Surrogate-model predictions (not first-principles results)

According to ML-r2SCAN+rVV10, Sr3Zn6SiAu2S12 (space group Cmc21) (at 300 K) has a lattice thermal conductivity without isotope scattering of 0.7 W/(m·K). According to ML-r2SCAN, hexagonal Cu5 La1 (space group P6/mmm) has an intrinsic resistivity at 300 K of 24 μΩ cm.